Q: What does ML-r²SCAN, quasi-harmonic to first order give for Mn2ZrO6 [P42/mnm]?
A: The mean linear thermal expansion coefficient at 300 K from r2SCAN is 4.6 ppm/K.

Q: What does ML-DFT-r2SCAN give for Ta13SiGe7 [Imm2, No. 44]?
A: The αV/3 at 300 K is 6.9 ppm/K.

Q: What does ML-r²SCAN, quasi-harmonic to first order give for MgAlN2 [I41/amd]?
A: The mean linear thermal expansion coefficient at 300 K from r2SCAN is 9.6 ppm/K.

Q: What does ML-DFT-r2SCAN give for Li2Hf3TlRh2C2 [C2, No. 5]?
A: The αV/3 at 300 K is 9.5 ppm/K.

Task: estimate the ML-r²SCAN+U result for β-iron(II) sulphate.
Answer: αV/3 at 300 K 13.6 ppm/K

Task: estimate the ML-r²SCAN+rVV10, quasi-harmonic to first order result for GaAlS3 [P63/m, No. 176].
Answer: mean linear thermal expansion coefficient at 300 K from r2SCAN 8.8 ppm/K

Q: What does ML-r²SCAN+U give for NaYbMo2O8 [I-4, No. 82]?
A: The αV/3 at 300 K is 12.0 ppm/K.

Task: estimate the ML-DFT-r2SCAN result for BaNi3Se4 [P21/m].
Answer: αV/3 at 300 K 13.8 ppm/K

Task: estimate the ML-DFT-r2SCAN result for cobalt mononitride [P-6m2, No. 187].
Answer: αV/3 at 300 K 7.6 ppm/K

Task: estimate the ML-r²SCAN, quasi-harmonic to first order result for rhodium monosilicide [P213, No. 198].
Answer: mean linear thermal expansion coefficient at 300 K from r2SCAN 7.9 ppm/K

Task: estimate the ML-r²SCAN, quasi-harmonic to first order result for Sb3AsPd12 [P4332, No. 212].
Answer: mean linear thermal expansion coefficient at 300 K from r2SCAN 14.9 ppm/K

Q: What does ML-DFT-r2SCAN give for HfZn6SnO10 [Cm]?
A: The αV/3 at 300 K is 4.3 ppm/K.

Q: What does ML-r²SCAN, quasi-harmonic to first order give for SrY2Zn13Ni5 [Cmm2]?
A: The mean linear thermal expansion coefficient at 300 K from r2SCAN is 16.2 ppm/K.

Q: What does ML-DFT-r2SCAN give for Ba3Zr2O6 [I4/mmm, No. 139]?
A: The αV/3 at 300 K is 10.5 ppm/K.

Task: estimate the ML-r²SCAN+rVV10 result for MgNi3S4 [R-3m, No. 166].
Answer: αV/3 at 300 K 11.9 ppm/K

Task: estimate the ML-r²SCAN+rVV10 result for CsAlS2 [I4/mcm, No. 140].
Answer: αV/3 at 300 K 24.0 ppm/K

Task: estimate the ML-r²SCAN, quasi-harmonic to first order result for Sr3CaLa2B4Ru [I4/m].
Answer: mean linear thermal expansion coefficient at 300 K from r2SCAN 12.8 ppm/K

Q: What does ML-r²SCAN, quasi-harmonic to first order give for NiTi2O5 [P4mm, No. 99]?
A: The mean linear thermal expansion coefficient at 300 K from r2SCAN is 5.5 ppm/K.

Q: What does ML-DFT-r2SCAN give for Ga7BN8 [Cm, No. 8]?
A: The αV/3 at 300 K is 4.4 ppm/K.

Q: What does ML-r²SCAN, quasi-harmonic to first order give for LaNiRh2 [R-3m, No. 166]?
A: The mean linear thermal expansion coefficient at 300 K from r2SCAN is 9.4 ppm/K.

Task: estimate the ML-r²SCAN, quasi-harmonic to first order result for Mg3Ga3SnPd5 [P2, No. 3].
Answer: mean linear thermal expansion coefficient at 300 K from r2SCAN 15.2 ppm/K

Q: What does ML-r²SCAN, quasi-harmonic to first order give for ScV4Ru5 [P4/mmm]?
A: The mean linear thermal expansion coefficient at 300 K from r2SCAN is 7.9 ppm/K.

Q: What does ML-r²SCAN, quasi-harmonic to first order give for Sc4V9HgB25 [P4mm, No. 99]?
A: The mean linear thermal expansion coefficient at 300 K from r2SCAN is 6.3 ppm/K.

Task: estimate the ML-r²SCAN, quasi-harmonic to first order result for Ti3Mg [Pm-3m, No. 221].
Answer: mean linear thermal expansion coefficient at 300 K from r2SCAN 9.5 ppm/K